Estimates for ideal, clean interfaces

Calculations on Ce(001) on Ta-ended Ta2B(001) (CuAl2 structure) with ML-r²SCAN+rVV10 (remark: this method has passed no lab check, and failed one on pairs that react) yield a W_sep of 3.02 J/m².

With ML-r²SCAN+rVV10, we obtain for Co(111) (Fm-3m) on top of VIr3(100) (Pm-3m) a W_sep of 5.39 J/m².

Calculations on ZrS(001) (P4/nmm) on top of B(01-12) (R-3m) with ML-r²SCAN+rVV10 (remark: this method failed a lab check: work of separation) yield a W_sep of 1.59 J/m².

With ML-r²SCAN+rVV10, we obtain for ZrO2(100) (Pca21) on top of BaTe(100) (Fm-3m) a W_sep of 0.86 J/m².

With ML-r²SCAN+rVV10, we obtain for Zn(0001) (P63/mmc) on top of PrCd(111) (Pm-3m) a W_sep of 1.81 J/m².

Calculations on Cu3NbSe4(110) (P-43m) on top of Li2Te(110) (Fm-3m) with ML-r²SCAN+rVV10 yield a W_sep of 0.63 J/m².

With ML-r²SCAN+rVV10, we obtain for a Ce(001) coating on Na2O(111) (antifluorite type) (remark: this method failed a lab check: a work of adhesion's change between two substrates) a W_sep of 0.88 J/m².

Calculations on Ba2TiO4(001) (P21/c) on top of BiVO4(110) (C2/c) with ML-r²SCAN+rVV10 yield a W_sep of 0.94 J/m².

Calculations on CuPd(110) on TaN(10−10) (tungsten carbide structure) with ML-r²SCAN+rVV10 (remark: this method has passed no lab check, and failed one on pairs that react) yield a W_sep of 2.13 J/m².

With ML-r²SCAN+rVV10, we obtain for LuRh2(110) (Fd-3m) on top of Mg2Si(110) (Fm-3m) (remark: this method failed a lab check: work of separation) a W_sep of 3.07 J/m².

Calculations on HfIr3(100) (Pm-3m) on top of CoSi2(110) (Fm-3m) with ML-r²SCAN+rVV10 yield a W_sep of 5.09 J/m².

With ML-r²SCAN+rVV10, we obtain for Hf(0001) on Nb2C(01−12) (anti-CdI2 structure) (remark: this method has passed no lab check, and failed one on pairs that react) a W_sep of 3.77 J/m².